Estimates, from a fitted model

Columns: ML-estimated energy of formation [eV/atom]; ML-estimated Debye characteristic temperature [kelvins]; ML-estimated total thermal conductivity [W/(m K)]; ML-estimated highest optical phonon frequency [cm⁻¹]
Cu₁₃Eu: -0.06 307 90 268
K2NaCeCl6: -2.43 211 0.92 268
AgHgIO: -0.41 106 0.61 541
AuBeCl₆K: -1.20 149 1.14 526
KHgCl3: -1.40 156 0.51 279
BrEuSe (R3̄m): -2.04 172 1.52 191
Sr₀.₀₄GdMg₀.₉₆O₂.₉₆₈: -3.33 495 4.00 650
Sn0.82Al0.18O2: -2.16 570 22.8 821
Ag₂TeO₄ (silver(I) tellurate): -0.75 210 1.51 731
O₄TeZn: -1.38 474 10.7 803
Cl₃O₁₂Sm: -0.66 288 1.62 1230
FeSi3: -0.24 663 10.3 479
Cl₆Cs₂LaLi: -2.51 187 0.67 269
NbGe: -0.48 417 15.6 307
Fe2PtAl: -0.45 321 27.3 292
IrPt₄: 0.07 251 45.6 184
LaNO₄: -1.84 343 2.96 1364
F₁₀FeOs₂: -1.92 221 2.09 642
InO₃RbSn: -1.70 231 1.75 646
CsBrCl₂ (cesium bromodichloride): -1.27 114 0.481 328
AsCa₂HO₅: -2.45 434 2.92 2048
As₂Se₅ (diarsenic pentaselenide): -0.08 159 1.33 300
K2MoH2O5: -1.83 275 1.51 2122
Cu₂EuO₃: -1.78 299 3.93 599
AuCu₃Se₂: -0.16 182 0.65 240
BMoSi (Cmcm): -0.45 720 30.2 650
Cu₃S₄: -0.22 282 5.2 424
Mn₂.₈₅Sc₀.₁₅Si: -0.33 532 4.87 405
Sc2MoO6: -3.04 552 5.8 872
O₇SbY₃: -3.32 534 2.04 803
Al₂Ge₃Mn₃O₁₂: -2.44 607 3.92 877
CsLiTe: -1.23 159 0.94 298